Surrogate-model predictions

ML-predicted HSE06 run on BN in F-43m, Be on B's site next to interstitial Ni finished: pair binding energy for a Fermi level at the conduction band's bottom = 0.07 eV
ML-HSE06 run on wurtzite GaN in P63mc, Na at a site normally held by Ga paired with substitutional P on the N site at nearest-neighbour distance finished: binding energy (positive if they attract) (Na_Ga(+1) + P_N(+1) + 2 h⁺ → Na_Ga–P_N(+4)) = 3.53 eV
estimated HSE06 run on α-Al2O3, nearest-neighbour configuration of La occupying one Al site and the B_Al substitutional defect finished: pair binding energy at total charge -4 = 1.19 eV
estimated r2SCAN run on monoclinic ZrO2, Mo interstitial in charge state +3 finished: migration enthalpy = 2.48 eV